At the ML-r²SCAN+rVV10 with HSE06 band edges level, C2/m CuAl(001) on P63mc CuI(10-10) (remark: this method failed a lab check) shows a Schottky barrier Φn of 1.81 eV. At the ML-r²SCAN+rVV10 with HSE06 band edges level, tetragonal RbN3(100) covered by trigonal Ta2C(0001) (remark: this method failed a lab check) shows a Schottky barrier Φn of 2.13 eV. According to ML-r²SCAN+rVV10 with HSE06 band edges, tetragonal Bi2O2Se(103) covered by face-centered cubic Pd(100) (remark: this method failed a lab check) has a Schottky barrier Φn of -0.16 eV. At the ML-r²SCAN+rVV10 with HSE06 band edges level, orthorhombic PbCl2(101) covered by tetragonal CoSn2(110) (remark: this method failed a lab check) shows a Schottky barrier Φn of 1.27 eV.